Properties predicted by machine learning for materials that may not exist:

formula & space group & functional & estimated E$_g$^dir [eV] \\
\hline
Bi$_2$Mg$_4$Mo$_6$O$_{25}$Se$_2$ & #15 & ML-GW (G0W0 from r2SCAN) & 4.00 \\
KGa3Te5 & R32 & ML-HSE06 & 1.97 \\
Ba$_3$Cl$_3$N & #12 & ML-HSE06+D3 & 2.67 \\
AlB$_6$O$_{18}$Sr$_6$Y & #148 & ML-HSE06 & 6.98 \\
K$_4$O$_{12}$Ti$_5$ & #147 & ML-r2SCAN+rVV10 & 3.37 \\
K2NiF5 & P4/mmm & ML-HSE06 & 3.92 \\
In2GaAlO6 & Pna2_1, #33 & ML-HSEsol & 3.70 \\
CO$_5$SrV & #62 & ML-HSE06 & 3.48 \\